Estimated by a model fitted to DFT

compound & system & theory & remark & result \\
\hline
polar orthorhombic HfO2 & substitutional Sc on the Hf site and substitutional Cd on the Hf site side by side & ML-estimated HSE06 & shallow levels aren't counted & transition level above valence band (0/-1) 0.94 eV \\
α-Al2O3 & La on Al's site next to interstitial Cl & ML-predicted HSE06 & shallow levels aren't counted & transition level above valence band (+2/+1) 0.59 eV \\